{"formula": "Ca2Cd4SiHg2Se4S6", "sg": "P-1, no. 2", "case": "substitutional Mn on the Cd site", "xc": "ML-r²SCAN+rVV10 with HSE06 band edges", "remark": "further charges may be stable", "transition level above valence band (+1/0) [eV]": 0.4}
{"formula": "BaAl4O7", "sg": "Pmn21", "case": "Co on Al's site", "xc": "ML-r²SCAN with HSE06 band edges", "remark": "further charges may be stable", "transition level above valence band (0/-1) [eV]": 3.3}
{"formula": "In0.1875Al0.125Ga0.6875As/In0.125Ga0.875As0.6875Sb0.3125 on GaAs0.3125Sb0.6875(001)", "xc": "ML-HSE06+SOC", "remark": "this method failed a lab check", "electron barrier from the first layer into the second [eV]": 0.0}
{"formula": "Lu2Tl4I15Br2Cl", "sg": "Pmma, no. 51", "xc": "ML-r²SCANh", "static permittivity": 12}
{"formula": "(10-10) Ba4La3Co2Ir4 surface", "sg": "P-6, no. 174", "xc": "an ML model of the study of adsorption in HSE06+D4 (starting from r²SCAN's structures)", "adsorption energy of HCOO by HSE06+D4 [eV]": -3.4}
{"formula": "YCoH2", "sg": "Amm2, no. 38", "case": "pair of Co_Y and Y_Co antisite defects, charge: 0", "xc": "ML-DFT-r2SCAN", "energy to exchange two nearby atoms [eV]": 4.9}
{"formula": "LaNiS3", "sg": "P21/m", "xc": "ML-DFT-r2SCAN", "shear modulus [GPa]": 34}
{"formula": "Si0.71875Ge0.25Sn0.03125/Ge heterostructure (substrate: Ge(110))", "xc": "ML-HSE06+SOC", "remark": "this method failed a lab check", "hole barrier from the first layer into the second [eV]": -0.4}
{"formula": "CsGdTe2", "sg": "R-3m, no. 166", "xc": "ML-r²SCAN+rVV10", "mean lattice thermal conductivity with one isotope of each element at 300 K by the Boltzmann equation in r2SCAN [W/(m K)]": 2.3}
{"formula": "Zn0.3125Hg0.6875Se/Al0.75In0.25As heterostructure (substrate: In0.125Al0.875As(001))", "xc": "ML-HSE06+SOC", "remark": "this method failed a lab check", "hole barrier from the first layer into the second [eV]": 0.1}
{"formula": "(131) Ge4SeS2 surface", "sg": "Cmcm, no. 63", "xc": "ML-r²SCAN+rVV10", "surface energy [J/m²]": 0.4}
{"formula": "BeSnAsP", "sg": "I212121, no. 24", "case": "substitutional Al on the Be site", "xc": "ML-DFT-HSE06", "remark": "further charges may be stable", "transition level above valence band (+1/0) [eV]": 1.3}
{"formula": "(010) LaMgAgSn2 surface", "sg": "P21/m, no. 11", "xc": "ML-DFT-r2SCAN", "work function [eV]": 3.9}
{"formula": "LiTaTeO6", "sg": "P-31c, no. 163", "xc": "ML-G0W0 with spin-orbit coupling", "predicted band gap [eV]": 5.0}
{"formula": "W", "sg": "Im-3m", "case": "dilute In solute", "xc": "ML-DFT-r2SCAN", "heat of solution from its element [eV]": 2.0}
{"formula": "Ga2AsSb(001)/ScB2 interface", "xc": "ML-r²SCAN with HSE06 band edges", "remark": "this method failed a lab check", "electron barrier [eV]": 0.0}
{"formula": "Sc2CrS4", "sg": "Pnma", "xc": "ML-r²SCAN+rVV10 and HSE06", "static permittivity": 17}
{"formula": "Mg6Zn9Cu2Pd4", "sg": "Im-3m", "xc": "ML-DFT-r2SCAN", "energy of formation [eV per atom]": -0.3}
{"formula": "Al2O3 covered by PtSr, interfacial oxygen 2 nm⁻²", "xc": "ML-DFT-r2SCAN", "remark": "a learned potential made the glass; this method failed a lab check", "effective work function [eV]": 3.5}
{"formula": "PdBi2 contact to single-layer WSSe (S side down)", "xc": "ML-r²SCAN+rVV10", "unrelaxed work of separation [J/m²]": 0.3}
{"formula": "BiSnF5", "sg": "P4mm, no. 99", "case": "vacant Bi site", "xc": "ML-DFT-HSE06", "remark": "further charges may be stable", "transition level above valence band (+1/0) [eV]": 0.9}
{"formula": "Ge(111)/Ti2N interface", "xc": "ML-r²SCAN with HSE06 band edges", "remark": "this method failed a lab check", "electron barrier [eV]": 0.5}
{"formula": "Cs3Mo2Br9", "sg": "P63/mmc, no. 194", "xc": "ML-r²SCAN+U+rVV10 and HSE06", "static permittivity": 5.6}
{"formula": "Zn8Ag2Ga", "sg": "Imm2, no. 44", "xc": "ML-DFT-r2SCAN", "predicted band gap [eV]": 0.0}
{"formula": "InTa3Se2", "sg": "P4/mmm", "case": "(112) surface", "xc": "ML-r²SCAN+rVV10", "work function [eV]": 4.1}
{"formula": "Y3AgZn8", "sg": "R3m, no. 160", "xc": "ML-DFT-r2SCAN", "resistivity at 300 K [μΩ cm]": 52}
{"formula": "SrZnGa2S5", "sg": "R-3c", "case": "(10-14) surface, from the bulk band edges", "xc": "ML-DFT-r2SCAN", "ionization potential [eV]": 6.1}
{"formula": "Cu2HgSiSe3S", "sg": "Cm, no. 8", "case": "substitutional vanadium on the Cu site", "xc": "ML-r²SCAN with HSE06 band edges", "remark": "further charges may be stable", "transition level above valence band (+1/0) [eV]": 1.1}
{"formula": "BAs(001)/TiCr2 interface", "xc": "ML-DFT-r2SCAN", "interface energy [J/m²]": 0.7}
{"formula": "Ti4SiC3 MAX phase", "xc": "ML-DFT-r2SCAN", "resistivity at 300 K [μΩ cm]": 21}
{"formula": "InBr3", "sg": "C2/m, no. 12", "xc": "ML-DFT-HSE06", "electronic permittivity": 3.8}
{"formula": "C12H8N2O6U", "sg": "Cc, no. 9", "xc": "ML-DFT-HSE06", "predicted band gap [eV]": 3.9}